Surrogate-model predictions

Compound; Space group; System; Functional; Result
rhombohedral LAO; R-3c; defect pair of a vacancy on the Al sublattice and interstitial C; ML-estimated DFT-HSE06; pairing energy (energy cost of separating the pair) for V_Al^-3 + C_i^0 -> (V_Al–C_i)^-3 1.39 eV
wurtzite gallium nitride; P63mc; defect pair of interstitial Be and interstitial H; ML-predicted DFT-HSE06; pairing energy (energy cost of separating the pair) for neutral defects 2.79 eV
monoclinic gallium(III) oxide; -; defect pair of a Te-for-O substitution and interstitial Cu; ML-predicted DFT-HSE06; pairing energy (energy cost of separating the pair) for neutral defects 0.43 eV
HfO2; Pca21; Li on Hf's site next to interstitial H; ML-predicted DFT-HSE06; pairing energy (energy cost of separating the pair) for neutral defects 5.38 eV
4H-silicon carbide; -; defect pair of a Ti-for-C substitution and interstitial H; ML-DFT-HSE06; pairing energy (energy cost of separating the pair) for Ti_C^+2 + H_i^+1 -> (Ti_C–H_i)^+3 0.29 eV
2H-WS2; P63/mmc; Li on W's site next to interstitial Cr; ML-estimated DFT-HSE06; pairing energy (energy cost of separating the pair) for Li_W^-2 + Cr_i^+1 -> (Li_W–Cr_i)^-1 3.1 eV
wurtzite zinc oxide; -; defect pair of a F-for-O substitution and the O self-interstitial; ML-estimated DFT-HSE06; pairing energy (energy cost of separating the pair) for F_O^+1 + O_i^0 -> (F_O–O_i)^+1 0.17 eV
zinc blende aluminum arsenide; -; defect pair of a N-for-As substitution and interstitial Cr; ML-predicted DFT-HSE06; pairing energy (energy cost of separating the pair) for EF = Ev + Eg/2 0.26 eV
zinc blende ZnTe; -; defect pair of an Al-for-Zn substitution and a Cl-for-Te substitution; ML-estimated DFT-HSE06; pairing energy (energy cost of separating the pair) for p-type limit, EF = Ev -0.15 eV
beta-silicon nitride; -; defect pair of a Zn-for-Si substitution and interstitial O; ML-DFT-HSE06; pairing energy (energy cost of separating the pair) for Zn_Si^0 + O_i^0 -> (Zn_Si–O_i)^0 0.91 eV
diamond cubic Si; Fd-3m; Cr on Si's site next to interstitial Cu; estimated DFT-HSE06; pairing energy (energy cost of separating the pair) for neutral defects 0.58 eV
theta-aluminum oxide; -; defect pair of a Ti-for-Al substitution and an Y-for-Al substitution; estimated DFT-HSE06; pairing energy (energy cost of separating the pair) for Ti_Al^+1 + Y_Al^0 -> (Ti_Al–Y_Al)^+1 0.15 eV
quartz (silica); P3221; defect pair of an As-for-O substitution and the O self-interstitial; ML-predicted DFT-HSE06; pairing energy (energy cost of separating the pair) for As_O^+1 + O_i^+1 -> (As_O–O_i)^+2 4.4 eV
InGaZnO4 (IGZO); P2/m; defect pair of a Li-for-In substitution and a Mn-for-In substitution, ordered alloy structure; ML-predicted DFT-HSE06; pairing energy (energy cost of separating the pair) for Li_In^-1 + Mn_In^0 -> (Li_In–Mn_In)^-1 0.65 eV
α-quartz germania; -; defect pair of a Hf-for-Ge substitution and interstitial Mn; ML-predicted DFT-HSE06; pairing energy (energy cost of separating the pair) for Hf_Ge^0 + Mn_i^0 -> (Hf_Ge–Mn_i)^0 0.42 eV
diamond-cubic germanium; -; defect pair of interstitial Li and interstitial N; ML-DFT-HSE06; pairing energy (energy cost of separating the pair) for Li_i^+1 + N_i^-1 -> (Li_i–N_i)^0 1.05 eV